# Neural-network predictions for real and hypothetical materials

Task: estimate the ML-DFT (r2SCAN) result for B1 In1 N2 (space group I-42d).
Answer: high-frequency dielectric constant ε∞ 6.2